# Properties predicted by machine learning for materials that may not exist (not calculations)

* ordered LiAlTe0.5Se1.5 in C2: ML-r²SCAN+rVV10 and r²SCAN electron Frohlich coupling 0.71
* NiSn2(CN)6 in P-3: ML-r²SCAN+rVV10 and r²SCAN electron Frohlich coupling 4.4